Surrogate-model predictions for real and hypothetical materials (not calculations):

ML-r2SCAN+rVV10 gives ML MoS<sub>2</sub> contacted by Cd(10-10) a rigid work of separation of 0.44 J/m^2.
ML-r2SCAN+rVV10 predicts that monolayer h-BN on Ti2CCl2 has a rigid work of separation of 0.26 J/m^2.
ML-r2SCAN+rVV10 predicts that ML PtS<sub>2</sub> contacted by Zn(10-10) has a rigid work of separation of 0.51 J/m^2.
ML-r2SCAN+rVV10 predicts that ML SnS contacted by TaC(100) has a rigid work of separation of 0.83 J/m^2.
ML-r2SCAN+rVV10 predicts that ML SnS contacted by NbN(100) has a rigid work of separation of 1.60 J/m^2.
ML-r2SCAN+rVV10 predicts that monolayer α-In2Se3 (tetrahedral In down) on NiAl(110) has a rigid work of separation of 0.34 J/m^2.
ML-r2SCAN+rVV10 predicts that ML MoTe<sub>2</sub> contacted by Ga(010) has a rigid work of separation of 0.64 J/m^2.
ML-r2SCAN+rVV10 gives monolayer HfS2 on Ru(0001) a rigid work of separation of 1.62 J/m^2.
ML-r2SCAN+rVV10 predicts that ML Bi<sub>2</sub>Te<sub>3</sub> contacted by ZrSiS has a rigid work of separation of 0.31 J/m^2.
ML-r2SCAN+rVV10 gives ML PtSe<sub>2</sub> contacted by Al(110) a rigid work of separation of 0.85 J/m^2.
ML-r2SCAN+rVV10 gives monolayer antimonene on NbN(100) a rigid work of separation of 1.39 J/m^2.
ML-r2SCAN+rVV10 gives ML ZrS<sub>2</sub> contacted by Cu(111) a rigid work of separation of 1.16 J/m^2.
ML-r2SCAN+rVV10 gives ML antimonene contacted by Cu(110) a rigid work of separation of 1.31 J/m^2.
ML-r2SCAN+rVV10 gives ML phosphorene contacted by Os(0001) a rigid work of separation of 3.72 J/m^2.
ML-r2SCAN+rVV10 predicts that ML α-In<sub>2</sub>Se<sub>3</sub> (tetrahedral In down) contacted by Ag(110) has a rigid work of separation of 0.60 J/m^2.
ML-r2SCAN+rVV10 predicts that ML WSe<sub>2</sub> contacted by TiC(100) has a rigid work of separation of 0.43 J/m^2.
ML-r2SCAN+rVV10 gives ML GaTe contacted by ZrN(100) a rigid work of separation of 1.00 J/m^2.
ML-r2SCAN+rVV10 gives ML SnS<sub>2</sub> contacted by Mg(10-10) a rigid work of separation of 7.20 J/m^2.
ML-r2SCAN+rVV10 gives ML MoTe<sub>2</sub> contacted by Re(0001) a rigid work of separation of 1.42 J/m^2.
ML-r2SCAN+rVV10 gives ML GaSe contacted by NiAl(110) a rigid work of separation of 0.32 J/m^2.
ML-r2SCAN+rVV10 gives ML Bi<sub>2</sub>Te<sub>3</sub> contacted by Td-MoTe<sub>2</sub> a rigid work of separation of 0.25 J/m^2.
ML-r2SCAN+rVV10 gives ML GaSe contacted by VS<sub>2</sub> a rigid work of separation of 0.27 J/m^2.
ML-r2SCAN+rVV10 gives ML Bi<sub>2</sub>Se<sub>3</sub> contacted by Ag(100) a rigid work of separation of 0.83 J/m^2.
ML-r2SCAN+rVV10 gives ML WSe<sub>2</sub> contacted by NiSi<sub>2</sub>(111) a rigid work of separation of 0.36 J/m^2.